Estimated by a model fitted to DFT

{"formula": "wurtzite ZnO", "case": "nearest-neighbor Li(Zn)–Cr(i) pair", "xc": "estimated DFT-HSE06", "remark": "shallow levels aren't counted", "E(+/0) - E_VBM [eV]": 2.17}
{"formula": "2H-WSe2", "case": "nearest-neighbor Al(W)–I(Se) pair", "xc": "surrogate DFT-HSE06", "E_bind (isolated defects minus complex) for (Al(W)-I(Se))⁰ formed from Al(W)⁻ + I(Se)⁺ [eV]": 0.71}
{"formula": "InGaZnO4 (indium gallium zinc oxide)", "sg": "P2/m, No. 10", "case": "nearest-neighbor O(Ga)–Be(i) pair, compositionally ordered alloy", "xc": "ML-estimated DFT-HSE06", "E_bind (isolated defects minus complex) for Fermi level at the valence band maximum [eV]": -0.46}
{"formula": "monoclinic ZrO2", "sg": "P21/c", "case": "Na on Zr's site next to Si on Zr's site", "xc": "ML-estimated DFT-HSE06", "remark": "shallow levels aren't counted", "E_CBM - E(0/-) [eV]": 4.43}